Values estimated by a neural network for materials that may not exist (not first-principles results)

We ran ML-HSE06 hybrid DFT on the (103) surface of Sr2Cu3O4Br2 (I4/mmm) (from the bulk band edges) and found that its ionization potential is 5.34 eV.

When the (13-44) surface of Sr3As2S8 (R-3c) (from the bulk band edges) is calculated with ML-HSE06 hybrid DFT, the ionization potential is 6.13 eV.

When a (110)-oriented surface of radium palladium oxide (RaPd2O3) (I41/amd) (from the bulk band edges) is calculated with ML-r2SCAN meta-GGA, the ionization potential is 4.57 eV.

When a (110)-oriented surface of Ba2InSbO6 (Fm-3m) (from the bulk band edges) is calculated with ML-HSE06 hybrid DFT, the ionization potential is 7.40 eV.

When a (101)-oriented surface of iron sulfide (Fe2S3) (Pbcn) (from the bulk band edges) is calculated with ML-HSE06 hybrid DFT, the ionization potential is 6.30 eV.

When the (01-1) surface of MoF4 (P1) (from the bulk band edges) is calculated with ML-HSE06 hybrid DFT, the ionization potential is 8.55 eV.

We ran ML-r2SCAN meta-GGA on a (101)-oriented surface of yttrium silver osmium oxide (Y2AgOsO6) (P-1) (from the bulk band edges) and found that its ionization potential is 4.83 eV.

We ran ML-r2SCAN+U+rVV10 on a (010)-oriented surface of WMoO2S2 (Pmc21) (from the bulk band edges) and found that its ionization potential is 5.97 eV.

We ran ML-HSE06 hybrid DFT on the (100) surface of KBrH2SO3 (Pbcm) (from the bulk band edges) and found that its ionization potential is 7.15 eV.

When the (100) surface of Mn10O12F9 (P1) (from the bulk band edges) is calculated with ML-r2SCAN+U, the ionization potential is 7.24 eV.

We ran ML-HSE06 hybrid DFT on a (11-1)-oriented surface of strontium selenide (SrSe2) (P21/c) (from the bulk band edges) and found that its ionization potential is 4.76 eV.

When a (001)-oriented surface of Rb4LiAu3BrCl7 (Cmme) (from the bulk band edges) is calculated with ML-r2SCAN+rVV10, the ionization potential is 5.78 eV.

We ran ML-HSE06 hybrid DFT on a (10-14)-oriented surface of Sr3(BO3)2 (R-3c) (from the bulk band edges) and found that its ionization potential is 5.42 eV.

When a (11-23)-oriented surface of lanthanum cobalt tungsten oxide (LaCoWO6) (P-31c) (from the bulk band edges) is calculated with ML-r2SCAN meta-GGA, the ionization potential is 6.50 eV.

We ran ML-HSE06 hybrid DFT on a (111)-oriented surface of cesium silver zirconium sulfide (CsAgZrS3) (Cmcm) (from the bulk band edges) and found that its ionization potential is 4.90 eV.

When a (100)-oriented surface of BiH2PO3 (P4/n) (from the bulk band edges) is calculated with ML-HSE06 hybrid DFT, the ionization potential is 6.73 eV.